Within ML-r²SCAN, Ti3ZrN (space group C2/m) is found to have a ΔHf of -0.83 eV/atom.